We used a machine-learned model to estimate what the named method would give for every value below; these are not calculations or measurements. Some random noise has been added.

The ML-predicted HSE06 hybrid DFT functional places the incremental binding energy (separate cluster and interstitial minus the combined complex, all neutral) for interstitial Pt added to the vacancy-centred N4V cluster in diamond cubic Si (Fd-3m) at about 0.25 eV.
What does ML-predicted r2SCAN meta-GGA give for the best-site segregation energy of a single N atom replacing Ge at the interface of Ge(001) with an overlayer of ScGe (remark: an idealized interface)? -3.3 eV.
The ML-predicted HSE06 hybrid DFT data give the binding energy (positive if they attract) (between neutral defects) for Sb on O's site next to interstitial Cl in ZrSiO4 (I41/amd) as about 2.86 eV.
This section concerns an interface holding F at an areal density of 9.0 nm^-2 between Pd(111) and monoclinic tungsten trioxide-type WO3(010) (remark: this method failed a lab check: a work of adhesion's change between two substrates), whose relaxed adhesion energy (work per area to split the interface, minimized over which surface keeps the impurity) in ML-predicted r2SCAN+rVV10 is 0.43 J/m2.
The ML-predicted r2SCAN meta-GGA value of the segregation energy (minimum dopant energy over interface sites minus its energy within the semiconductor) for the a-Y2O3/SiGe(001) heterointerface hosting a single Al interstitial (remark: an idealized interface; a learned potential made the glass) is about -3.6 eV.
